Estimated by a model fitted to DFT

compound  method  remark  work of interfacial separation [J/m2]
Cmcm CrB(111)/P6/mmm CoSn(10-10) junction  ML-estimated r2SCAN+rVV10  -  3.19
Pnma PtSi(100)/Pm-3m Cu₃Au(100) junction  ML-estimated r2SCAN+rVV10  -  3.35
P6₃/mmc Tc(0001)/R-3m BaGeF₆(01-12) junction  ML-estimated r2SCAN+rVV10  this method failed a lab check: work of separation  0.73
Cmce Ga(111)/Ama2 Sr₂SnS₄(100) junction  ML-estimated r2SCAN+rVV10  this method failed a lab check: work of separation  0.76
Cmcm CaSO₄(100)/P4₂/mnm MgF₂(110) junction  ML-estimated r2SCAN+rVV10  -  1.1
Pm-3m FeRh(100)/I-4 Zr₃Te(110) junction  ML-estimated r2SCAN+rVV10  -  4.13
R3m InSe(0001)/P6₃mc CuI(10-10) junction  ML-estimated r2SCAN+rVV10  -  0.29
Cmcm ScSi(111)/Pm-3m Sc₃InN(100) junction  ML-estimated r2SCAN+rVV10  -  2.34